Learned estimates of DFT results for materials that may not exist:

monoclinic Na5H3S5O14 in C2/m; ML-HSE; predicted E_gap: 5.96 eV
glassy Se0.41Si0.33As0.18Ge0.08; ML-r²SCAN (remark: a learned potential made the glass); static dielectric constant: 9.3